ML-r²SCAN+D3 gives amorphous As22Ge14Sb16Te39Se9 (remark: a learned potential made the glass) a predicted gap without tail states of 1.09 eV.
ML-HSE06 gives amorphous Ti58La32Si10 oxide (remark: a learned potential made the glass) a predicted gap with tail states of 4.42 eV.
ML-r²SCAN+D3 gives non-crystalline As–Sb–Te–Se (38 at.% As, 22 at.% Sb, 20 at.% Te and 20 at.% Se) (remark: a learned potential made the glass) a predicted gap without tail states of 1.18 eV.
ML-r²SCAN+D3 predicts that amorphous As44Sb19S31Se6 (remark: a learned potential made the glass) has a predicted gap without tail states of 1.50 eV.
ML-r²SCAN+D3 gives non-crystalline Ga–Sb–Se–S (9 at.% Ga, 12 at.% Sb, 26 at.% Se and 53 at.% S) (remark: a learned potential made the glass) a predicted gap without tail states of 1.27 eV.
ML-HSE06 gives non-crystalline AlLaSiTaOx (Al:La:Si:Ta = 51:20:19:10) (remark: a learned potential made the glass) a predicted gap with tail states of 5.43 eV.
ML-HSE06 gives non-crystalline Ge–As–Te–Se (31 at.% Ge, 17 at.% As, 12 at.% Te and 40 at.% Se) (remark: a learned potential made the glass) a predicted gap without tail states of 1.74 eV.
ML-HSE06 predicts that non-crystalline Si–As–S (9 at.% Si, 29 at.% As and 62 at.% S) (remark: a learned potential made the glass) has a predicted gap without tail states of 2.95 eV.